# ML estimates for materials that may not exist

Within ML-r2SCAN+rVV10, melt-quenched amorphous Si₀.₇₄Mg₀.₁₉Ti₀.₀₇O₁.₈₁ (remark: a learned potential made the glass) is found to have a mass per unit volume of 2.49 g cm⁻³.
melt-quenched amorphous Sn₀.₃₇In₀.₃₆Al₀.₂₇O₁.₆₈₅ was studied in ML-r2SCAN+rVV10 (remark: a learned potential made the glass), where its mass per unit volume equals 5.97 g cm⁻³.
amorphous Ta63Hf25Sn7Al5 oxide was studied in ML-r2SCAN+rVV10 (remark: a learned potential made the glass), where its mass per unit volume equals 7.81 g cm⁻³.
Within ML-r2SCAN+rVV10, melt-quenched amorphous silicon magnesium oxynitride (Mg/(Si+Mg) = 0.19, N/(N+O) = 0.06) (remark: a learned potential made the glass) is found to have a mass per unit volume of 2.45 g cm⁻³.
Within ML-r2SCAN+rVV10, amorphous In65Ag19Zn16 oxide (remark: a learned potential made the glass) is found to have a mass per unit volume of 6.87 g cm⁻³.
melt-quenched amorphous Ge₀.₆₄Si₀.₂₈Ti₀.₀₈O₂ was studied in ML-r2SCAN+rVV10 (remark: a learned potential made the glass), where its mass per unit volume equals 3.19 g cm⁻³.
melt-quenched amorphous Nb₀.₁₂Sb₀.₄₁Se₀.₄₇ was studied in ML-r2SCAN+rVV10 (remark: a learned potential made the glass), where its mass per unit volume equals 5.40 g cm⁻³.
melt-quenched amorphous Si₀.₅₂B₀.₃P₀.₁Zn₀.₀₈O₁.₈₂ was studied in ML-r2SCAN+rVV10 (remark: a learned potential made the glass), where its mass per unit volume equals 2.30 g cm⁻³.
melt-quenched amorphous Ge₀.₄₄Si₀.₃₁As₀.₀₈Sb₀.₁₇ was studied in ML-r2SCAN+rVV10 (remark: a learned potential made the glass), where its mass per unit volume equals 4.85 g cm⁻³.
Within ML-r2SCAN+rVV10, amorphous Nb36As15S25Se24 (remark: a learned potential made the glass) is found to have a mass per unit volume of 5.28 g cm⁻³.
Within ML-r2SCAN+rVV10, melt-quenched amorphous aluminum silicon boron oxynitride (Si/(Al+Si+B) = 0.4, B/(Al+Si+B) = 0.12, N/(N+O) = 0.18) (remark: a learned potential made the glass) is found to have a mass per unit volume of 2.72 g cm⁻³.
melt-quenched amorphous Al₀.₅₇Na₀.₂₇P₀.₁₁Hf₀.₀₅O₁.₃₆₅ was studied in ML-r2SCAN+rVV10 (remark: a learned potential made the glass), where its mass per unit volume equals 3.08 g cm⁻³.